Estimates only: a machine-learned model predicted what each named method would give, and no value below is a calculation or measurement. Some random noise has been added.

The segregation energy obtained with ML-estimated r2SCAN for the Sb_Si substitutional defect at the interface between Sb and Si(001) (remark: an idealized interface) is about -0.78 eV.
The ML-estimated r2SCAN interfacial segregation energy (energy at the preferred interface site, taking the semiconductor interior as zero) for Ga (α-gallium) on SiGe(001) with an interstitial B atom at the interface (remark: an idealized interface) is -3.4 eV.
For reference, the ML-estimated r2SCAN interfacial dopant segregation energy for the Fe_i defect at the Ge(001) face beneath a layer of YPb3 (remark: an idealized interface) is -2.5 eV.
This section concerns the Be5Au/Si(001) interface with Mg on the Si sublattice (remark: an idealized interface), whose interface segregation energy (lowest-energy interface site minus semiconductor bulk site) in ML-estimated r2SCAN is about -2.19 eV.
Next is an interface between VRh3 and Ge(001) containing interstitial Na (remark: an idealized interface), where ML-estimated r2SCAN puts the segregation energy (dopant energy at the best interface site minus that inside the semiconductor) at -1.95 eV.
What does ML-estimated r2SCAN give for the segregation energy (negative when the best interface site is more stable than a site inside the semiconductor) of the Zn_Si substitutional defect at the plane of contact between Tl (hcp) and Si(001) (remark: an idealized interface)? -1.86 eV.
ML-estimated r2SCAN predicts the segregation energy (negative when the best interface site is more stable than a site inside the semiconductor) for F at an interstitial site at the Ni3Ge (Cu3Au type)/Si(111) interface (remark: an idealized interface) to be -1.2 eV.
In the case of interstitial Ag at the junction of Yb (fcc) and Si(001) (remark: an idealized interface), the dopant segregation energy (best interface site relative to the semiconductor interior, negative if the interface is preferred) from ML-estimated r2SCAN is about -3.5 eV.
Checked the ML-estimated r2SCAN interface segregation energy for the H_i defect located at the SiGe(001)/Na boundary (remark: an idealized interface) and got -1.24 eV.
Property: dopant segregation energy; system: Bi at a site normally held by Si located at the Si(111)/Yb3Ge5 boundary (remark: an idealized interface); ML-estimated r2SCAN value: -0.98 eV.
Question: For substitutional Sn at the interface that Si(110) forms with IrGa (relaxed from COD 1523837) (remark: an idealized interface), what is the segregation energy (best interface site versus semiconductor bulk, negative values favour pile-up) in ML-estimated r2SCAN? Answer: -0.8 eV.
The minimum segregation energy (interface minus semiconductor interior, at the most favourable site) obtained with ML-estimated r2SCAN for an interstitial Hf atom at the plane of contact between LaSn3 and Si(110) (remark: an idealized interface) is about -2.2 eV.
In the ML-estimated r2SCAN description of a single Hf interstitial at the amorphous Al0.6Ti0.4O1.7/Si(001) interface (remark: an idealized interface; a learned potential made the glass), the bulk-to-interface segregation energy is -2.4 eV.
What does ML-estimated r2SCAN give for the minimum segregation energy (interface minus semiconductor interior, at the most favourable site) of N on a host lattice site at an interface site in the ZrH/Si(110) stack (remark: an idealized interface)? -3.4 eV.
With the ML-estimated r2SCAN functional, the interface segregation energy (lowest-energy interface site minus semiconductor bulk site) for W at an interstitial site at the buried interface of TiAl3-covered Si(001) (remark: an idealized interface) works out to -2.12 eV.
